Estimates, from a fitted model

For each compound: ML-estimated atomic volume [Å³]; ML-estimated Debye temperature [K]; ML-estimated thermal conductivity [W/(cm K)]; ML-estimated modulus of compression [GPa]; ML-estimated formation energy [eV/atom]
ZnInGaTe4, 31.2 197 0.021 32.9 -0.47
Mg2InGaAsN5, 12.48 546 0.10 141 -0.59
BiSF, 20.1 197 0.013 47.4 -1.30
BaBe2FeO3F3, 11.97 445 0.037 88 -3.10
Li₄CrB₄H₄O₁₃, 9.90 466 0.028 34.4 -2.11
CoCaF₅, 14.07 369 0.027 47.4 -3.01
RbDy₄AsS₉, 23.3 263 0.009 56 -1.79
C₆BrClF₄, 15.07 192 0.015 10.2 -0.59
K₃Ga₂I₃O₁₂, 16.50 267 0.011 34.4 -1.32
RbVH₂SO₇, 13.09 301 0.014 25.9 -1.78
monoclinic KBa₄(ScO₃)₃ (P2/c, no. 13), 16.59 373 0.015 94 -3.30
BaCuGe₂, 23.1 291 0.14 57 -0.48
CeAl₂As₅, 21.6 292 0.023 69 -0.72
Al₂Pd, 16.73 356 1.0 123 -0.65
K₂Cu₀.₁Ag₀.₉P, 28.2 201 0.012 22.6 -0.40
TeH₄C₄O₁₀, 11.43 277 0.017 20.6 -1.06
ErAl0.2Tl2.8, 24.9 137 0.24 57 -0.28
SrHfSnF₁₀, 15.20 293 0.015 45.2 -3.53
NdGeNO₂, 14.14 436 0.042 124 -2.24
Rb₂S₃I₄O₂₀, 15.56 236 0.010 26.3 -1.05
AlH₆C₅O₄, 10.12 342 0.026 14.1 -0.79
Rb4P4N3O16, 15.58 273 0.014 26.4 -1.82
H6PdC6K2Cl2O, 14.23 223 0.015 13.2 -0.44
LiNiAu₃C₆N₆, 16.99 198 0.021 21.7 0.29
RbInBr4, 36.9 115 0.0058 10.4 -1.40
trigonal Fe₃P₂H₁₅C₆O (P-3, no. 147), 9.38 347 0.026 19.6 -0.13
Cu₂C₃N₄H₅SF, 11.13 275 0.014 21.8 -0.10
MgTeO₄, 10.98 574 0.18 154 -1.88
CoAs2H4O8, 10.51 385 0.023 51 -1.30
RhCd3, 18.60 230 0.34 96 -0.17
Te3Ir2 (R-3m), 22.8 204 0.15 73 -0.23
EuIrAgO₄, 13.30 278 0.026 152 -1.67